Approximate values: calculated results with some random noise added.

We report the approximate hybrid DFT (HSE06) E<sub>bind</sub> (positive if bound) for (N<sub>O</sub>–H<sub>i</sub>)<sup>2+</sup> from N<sub>O</sub><sup>1+</sup> + H<sub>i</sub><sup>1+</sup> for a complex of interstitial H and N incorporated on the O sublattice in β-gallium oxide as -0.9 eV.
In this work, the E<sub>bind</sub> (positive if bound) for (Ti<sub>Mo</sub>–V<sub>S</sub>)<sup>1-</sup> from Ti<sub>Mo</sub><sup>1-</sup> + V<sub>S</sub><sup>0</sup> for Ti on Mo's site next to a vacancy of S in 2H-MoS2 (P63/mmc) at the approximate hybrid DFT (HSE06) level is about 0.4 eV.
When Ga on Si's site next to vanadium (V, which isn't a vacancy) on Si's site in 4H-SiC (P63mc) is treated with approximate DFT (r2SCAN), the E<sub>bind</sub> (positive if bound) for (Ga<sub>Si</sub>–vanadium<sub>Si</sub>)<sup>1-</sup> from Ga<sub>Si</sub><sup>1-</sup> + vanadium<sub>Si</sub><sup>0</sup> is 0.5 eV.
Method: approximate hybrid DFT (HSE06); property: E<sub>bind</sub> (positive if bound) for Fermi level at the conduction band minimum; structure: a complex of interstitial H and N incorporated on the O sublattice in C-type yttrium oxide; value: -0.32 eV.
As for O on N's site next to Y on Al's site in wurtzite AlN (P63mc), the E<sub>bind</sub> (positive if bound) for Fermi level in the middle of the gap with approximate hybrid DFT (HSE06) comes out at 0.82 eV.
Using approximate hybrid DFT (HSE06), we find that the E<sub>bind</sub> (positive if bound) for Fermi level at the host's own trapped hole's level for a complex of Mg incorporated on the Ga sublattice and Fe incorporated on the Ga sublattice in beta-gallium oxide is 0.10 eV.
Estimated E<sub>bind</sub> (positive if bound) for (C<sub>O</sub>–Si<sub>Ga</sub>)<sup>1+</sup> from C<sub>O</sub><sup>0</sup> + Si<sub>Ga</sub><sup>1+</sup> for a complex of Si incorporated on the Ga sublattice and C incorporated on the O sublattice in β-gallium oxide (C2/m, No. 12) (approximate DFT (r2SCAN)): about 0.2 eV.
